junction between β-(Al$_{x}$Ga$_{1-x}$)$_{2}$O$_{3}$ (x = 0.125) and β-Al$_{x}$In$_{1-x}$GaO$_{3}$ (x = 0.5) (substrate: β-Al$_{1.25}$In$_{0.25}$Ga$_{0.5}$O$_{3}$(001)); an ML model of a dielectric-dependent hybrid+SOC (remark: this method failed a lab check); valence-band offset (β-Al$_{0.25}$Ga$_{1.75}$O$_{3}$ minus β-Al$_{0.5}$In$_{0.5}$GaO$_{3}$): -0.28 eV
junction between Ba$_{x}$Pb$_{1-x}$SnO$_{3}$ (x = 0.5) and LaAl$_{x}$Lu$_{1-x}$O$_{3}$ (x = 0.5) (substrate: KTaO$_{3}$(001)); an ML model of a dielectric-dependent hybrid+SOC (remark: this method failed a lab check); valence-band offset (Ba$_{0.5}$Pb$_{0.5}$SnO$_{3}$ minus LaAl$_{0.5}$Lu$_{0.5}$O$_{3}$): -0.18 eV
LaAl0.25Y0.75O3/PbHfO3 on PrScO3(001); an ML model of a dielectric-dependent hybrid+SOC (remark: this method failed a lab check); valence-band offset (LaAl$_{0.25}$Y$_{0.75}$O$_{3}$ minus PbHfO$_{3}$): -0.75 eV
β-Al0.75Ga1.25O3/β-AlIn0.5Ga0.5O3 on β-Al0.5Ga1.5O3(001); an ML model of a dielectric-dependent hybrid+SOC (remark: this method failed a lab check); valence-band offset (β-Al$_{0.75}$Ga$_{1.25}$O$_{3}$ minus β-AlIn$_{0.5}$Ga$_{0.5}$O$_{3}$): -0.19 eV
junction between β-(Al$_{x}$In$_{1-x}$)$_{2}$O$_{3}$ (x = 0.75) and β-Al$_{1.25}$In$_{0.25}$Ga$_{0.5}$O$_{3}$ (substrate: β-Ga$_{2}$O$_{3}$(010)); an ML model of a dielectric-dependent hybrid+SOC (remark: this method failed a lab check); valence-band offset (β-Al$_{1.5}$In$_{0.5}$O$_{3}$ minus β-Al$_{1.25}$In$_{0.25}$Ga$_{0.5}$O$_{3}$): -0.10 eV
junction between SrTiO$_{3}$ and BiGaO$_{3}$ (substrate: LaLuO$_{3}$(001)); an ML model of a dielectric-dependent hybrid+SOC (remark: this method failed a lab check); valence-band offset (SrTiO$_{3}$ minus BiGaO$_{3}$): -0.31 eV
β-Al1.5In0.5O3/β-Al1.25In0.5Ga0.25O3 on β-Ga2O3(010); an ML model of a dielectric-dependent hybrid+SOC (remark: this method failed a lab check); valence-band offset (β-Al$_{1.5}$In$_{0.5}$O$_{3}$ minus β-Al$_{1.25}$In$_{0.5}$Ga$_{0.25}$O$_{3}$): -0.09 eV
junction between BaSnO$_{3}$ and La$_{0.5}$Y$_{0.5}$Al$_{0.75}$Sc$_{0.25}$O$_{3}$ (substrate: K$_{0.5}$Na$_{0.5}$NbO$_{3}$(001)); an ML model of a dielectric-dependent hybrid+SOC (remark: this method failed a lab check); valence-band offset (BaSnO$_{3}$ minus La$_{0.5}$Y$_{0.5}$Al$_{0.75}$Sc$_{0.25}$O$_{3}$): -0.61 eV
junction between K$_{x}$Na$_{1-x}$TaO$_{3}$ (x = 0.5) and LaGa$_{x}$Sc$_{1-x}$O$_{3}$ (x = 0.5) (substrate: LSAT(001)); an ML model of a dielectric-dependent hybrid+SOC (remark: this method failed a lab check); valence-band offset (K$_{0.5}$Na$_{0.5}$TaO$_{3}$ minus LaGa$_{0.5}$Sc$_{0.5}$O$_{3}$): -0.23 eV
junction between KTaO$_{3}$ and Sr$_{x}$Ca$_{1-x}$TiO$_{3}$ (x = 0.5) (substrate: Ba$_{0.5}$Sr$_{0.5}$TiO$_{3}$(001)); an ML model of a dielectric-dependent hybrid+SOC (remark: this method failed a lab check); valence-band offset (KTaO$_{3}$ minus Sr$_{0.5}$Ca$_{0.5}$TiO$_{3}$): -0.38 eV
junction between CaSnO$_{3}$ and La$_{x}$Y$_{1-x}$ScO$_{3}$ (x = 0.5) (substrate: GdScO$_{3}$(001)); an ML model of a dielectric-dependent hybrid+SOC (remark: this method failed a lab check); valence-band offset (CaSnO$_{3}$ minus La$_{0.5}$Y$_{0.5}$ScO$_{3}$): -0.91 eV
junction between β-(Al$_{x}$Ga$_{1-x}$)$_{2}$O$_{3}$ (x = 0.375) and β-AlGaO$_{3}$ (substrate: β-In$_{0.25}$Ga$_{1.75}$O$_{3}$($\bar{2}$01)); an ML model of a dielectric-dependent hybrid+SOC (remark: this method failed a lab check); valence-band offset (β-Al$_{0.75}$Ga$_{1.25}$O$_{3}$ minus β-AlGaO$_{3}$): 0.07 eV